# Surrogate-model predictions for possibly hypothetical materials

We ran ML-r2SCAN+rVV10 on H$_{10}$MoN$_{10}$O$_{3}$S$_{14}$ in P2$_{1}$3, cubic and found that its average electron effective mass is 18.6 m₀.
We ran ML-r2SCAN on C$_{5}$Hf$_{2}$WZr$_{2}$ in C2/m, monoclinic and found that its heat of formation is -0.83 eV per atom.
When La$_{5}$NaSe$_{8}$ in I$\bar{4}$, tetragonal is calculated with ML-r2SCAN, the high-frequency dielectric constant ε$_{∞}$ (r2SCAN) is 7.82.
We ran ML-r2SCAN on amorphous SiO2/HfO2 with an oxide layer of 50% B and 50% Sc (remark: a learned potential made the glass; this method failed a lab check; the HfO2 is largely crystalline) and found that its Vth change is -0.173 V.
We ran ML-r2SCAN on Ba$_{3}$Ir$_{2}$KNbO$_{12}$ in R3m, rhombohedral and found that its predicted band gap E$_{g}$ is 0.53 eV.
We ran ML-r2SCAN+rVV10 on Cd$_{2}$MgSTe$_{2}$ in Imm2, orthorhombic and found that its average electron effective mass is 0.163 m₀.
We ran ML-r2SCAN on the (010) surface of Co3Al3Sn2 in P-1 and found that its WF is 4.49 eV.
When amorphous Co$_{0.59}$Hf$_{0.34}$Mn$_{0.07}$ (2.089 g/cc) is calculated with ML-r2SCAN+rVV10 (remark: a learned potential made the glass), the elastic modulus (E) is 132 GPa.
When amorphous hafnium germanium oxide (Ge/(Hf+Ge) = 0.15) is calculated with ML-r2SCAN+rVV10 (remark: a learned potential made the glass), the elastic modulus (E) is 138 GPa.
We ran an ML model of the study of adsorption in HSE06 (starting from r2SCAN's structures) on Ag$_{7}$Fe$_{40}$Ti(001) in Cm, monoclinic and found that its energy of adsorption of CO from the Heyd–Scuseria–Ernzerhof (HSE06) functional is -0.61 eV.
When the Hg$_{0.4375}$Zn$_{0.5625}$S$_{0.5}$Se$_{0.5}$/MgS$_{0.5}$Se$_{0.5}$ heterojunction, (001) orientation, at the in-plane lattice constant of InP is calculated with ML-HSE06 with spin–orbit coupling (remark: this method failed a lab check), the conduction-band offset (second layer minus the first layer) is 1.53 eV.
We ran ML-r2SCAN+rVV10 on CsH$_{16}$C$_{20}$N$_{3}$O$_{6}$ in P$\bar{1}$, triclinic and found that its hole mass is 11.4 m₀.